Values estimated by a neural network for materials that may not exist.

[ML-r2SCAN] Zn2SeS (space group R3m): average LTC at 300 K excluding isotope scattering, from r2SCAN Boltzmann transport calculations = 18.3 W/mK
[ML-r²SCAN+rVV10] trigonal ThGeBr6 (space group P-31c), at T = 300 K: isotopically pure lattice thermal conductivity = 0.47 W/mK
[ML-r2SCAN] rhombohedral MnGe3O8 (space group R-3m), at T = 300 K: isotopically pure lattice thermal conductivity = 44 W/mK
[ML-r2SCAN] tetragonal MgAl2GeN4 (space group I-4), temperature: 300: average LTC at 300 K excluding isotope scattering, from r2SCAN Boltzmann transport calculations = 94 W/mK
[ML-r²SCAN+U] tetragonal vanadium(III) oxyfluoride (space group P41212), at T = 300 K: isotopically pure lattice thermal conductivity = 13.2 W/mK
[ML-r2SCAN] tetragonal Ga2GeTe (space group I-4): average LTC at 300 K excluding isotope scattering, from r2SCAN Boltzmann transport calculations = 10.3 W/mK
[ML-r²SCAN+rVV10] CaSe (space group Fm-3m), temperature: 300: average LTC at 300 K excluding isotope scattering, from r2SCAN Boltzmann transport calculations = 21.8 W/mK
[ML-r²SCAN+U] NaVSi2O6 (space group C2/c), at 300 K: isotopically pure lattice thermal conductivity = 8.4 W/mK
[ML-r2SCAN] CuCa2F8 (space group C2/m), at 300 K: isotopically pure lattice thermal conductivity = 2.61 W/mK
[ML-r2SCAN] monoclinic TaMnBi2O6 (space group Pm), at T = 300 K: isotopically pure lattice thermal conductivity = 1.72 W/mK
[ML-r2SCAN] orthorhombic CaSn2O5 (space group Cmcm): average LTC at 300 K excluding isotope scattering, from r2SCAN Boltzmann transport calculations = 5.2 W/mK
[ML-r2SCAN] orthorhombic potassium chromium trifluoride (space group Pnma), at T = 300 K: isotopically pure lattice thermal conductivity = 1.58 W/mK
[ML-r2SCAN] Li5MgMnN4 (space group P3m1), temperature: 300: average LTC at 300 K excluding isotope scattering, from r2SCAN Boltzmann transport calculations = 5.8 W/mK
[ML-r²SCAN+rVV10] CsCu3TiS4 (space group P21/m): average LTC at 300 K excluding isotope scattering, from r2SCAN Boltzmann transport calculations = 0.95 W/mK
[ML-r²SCAN+U+rVV10] monoclinic MgZnV2O6 (space group Cm), at T = 300 K: isotopically pure lattice thermal conductivity = 4.9 W/mK
[ML-r2SCAN] tetragonal Sr2PoF2 (space group I4/mmm), at T = 300 K: isotopically pure lattice thermal conductivity = 2.95 W/mK
[ML-r²SCAN+rVV10] TlP3PbSe2S10 (space group Pnma), at 300 K: isotopically pure lattice thermal conductivity = 0.39 W/mK
[ML-r2SCAN] Ba7Al2Se9 (space group P312), at 300 K: isotopically pure lattice thermal conductivity = 0.93 W/mK
[ML-r²SCAN+rVV10] tetragonal Ba2Te3 (space group I41md), at T = 300 K: isotopically pure lattice thermal conductivity = 0.54 W/mK
[ML-r²SCAN+U] triclinic PrCoHfO5 (space group P-1), at T = 300 K: isotopically pure lattice thermal conductivity = 4.5 W/mK
[ML-r²SCAN+U] inverse spinel nickel gallate (space group P4122), at T = 300 K: isotopically pure lattice thermal conductivity = 36 W/mK
[ML-r2SCAN] monoclinic Ba3Sc2N4 (space group C2/c), at T = 300 K: isotopically pure lattice thermal conductivity = 1.71 W/mK
[ML-r²SCAN+rVV10] monoclinic K2Cu2PaSe4 (space group C2/m), temperature: 300: average LTC at 300 K excluding isotope scattering, from r2SCAN Boltzmann transport calculations = 1.37 W/mK
[ML-r²SCAN+U] orthorhombic La6Zn4O13 (space group Ima2), at T = 300 K: isotopically pure lattice thermal conductivity = 1.87 W/mK
[ML-r2SCAN] monoclinic RbMgAlP2 (space group P2/c): average LTC at 300 K excluding isotope scattering, from r2SCAN Boltzmann transport calculations = 4.1 W/mK
[ML-r²SCAN+rVV10] orthorhombic BiInS3 (space group Pnma), at T = 300 K: isotopically pure lattice thermal conductivity = 1.61 W/mK
[ML-r2SCAN] triclinic Ag2InAlTe2O2 (space group P1): average LTC at 300 K excluding isotope scattering, from r2SCAN Boltzmann transport calculations = 0.86 W/mK
[ML-r2SCAN] monoclinic Sc3WO6 (space group P21/m), at T = 300 K: isotopically pure lattice thermal conductivity = 8.3 W/mK
[ML-r2SCAN] HfPbO4 (space group P2/c), at 300 K: isotopically pure lattice thermal conductivity = 8.3 W/mK
[ML-r²SCAN+rVV10] HgGa2Se3 (space group C2/m), at 300 K: isotopically pure lattice thermal conductivity = 1.95 W/mK
[ML-r2SCAN] TlCu3S2 (space group P42nm), at 300 K: isotopically pure lattice thermal conductivity = 0.54 W/mK
[ML-r2SCAN] orthorhombic Cs21CaAs2I9O10 (space group Pnma), temperature: 300: average LTC at 300 K excluding isotope scattering, from r2SCAN Boltzmann transport calculations = 0.277 W/mK